Estimated by a model fitted to DFT

[ML-r2SCAN+rVV10] cubic LaZn(111)/rhombohedral Ca2AsI(0001) stack (remark: this method failed a lab check: work of separation): interfacial work of separation = 0.63 J/m²